All results below come from a machine-learned surrogate that estimates what the named method would give; none is a calculation or measurement. Some random noise has been added.

Turning to H at an interstitial site at the interface that Ge(001) forms with IrO2 (remark: an idealized interface), the estimated r2SCAN interface segregation energy (referenced to the dopant inside the semiconductor, negative if the best interface site attracts it) amounts to -0.7 eV.
Within estimated r2SCAN, the interface segregation energy for one Ti atom in an interstitial position at the plane of contact between YSn3 and SiGe(001) (remark: an idealized interface) comes to -1.3 eV.
Going by estimated r2SCAN, the segregation energy (negative when the best interface site is more stable than a site inside the semiconductor) for Zn at a site normally held by Ge placed at the AuGa-on-Ge(110) interface (remark: an idealized interface) should be about -0.2 eV.
With exchange and correlation described by estimated r2SCAN, the dopant segregation energy for a single Co interstitial at the interface between Al (fcc) and Ge(111) (remark: an idealized interface) is about -2.5 eV.
Result for an interface between YPt2 (relaxed from COD 2310882) and Si(110) containing interstitial Zn (remark: an idealized interface), estimated r2SCAN level, segregation energy: -1.1 eV.
Result for one Cr atom in an interstitial position at the interface of NbRh3 on SiGe(001) (remark: an idealized interface), estimated r2SCAN level, interfacial segregation energy (energy at the preferred interface site, taking the semiconductor interior as zero): -1.8 eV.
The estimated r2SCAN prediction for the bulk-to-interface transfer energy (dopant energy at the best interface site minus that in the semiconductor) of Nb at an interstitial site where La5Si3 (relaxed from COD 1531377) meets Ge(001) (remark: an idealized interface) is about -2.74 eV.
For the interface segregation energy (lowest-energy interface site minus semiconductor bulk site) of the NbIr/Si(110) heterointerface hosting a substitutional Bi atom (remark: an idealized interface), estimated r2SCAN yields about -0.70 eV.
Here the segregation energy per atom (most stable interface position minus a position inside the semiconductor) for Be substituting for Si at the plane of contact between amorphous TaYO4 and Si(001) (remark: an idealized interface; a learned potential made the glass) is given by estimated r2SCAN as -1.52 eV.
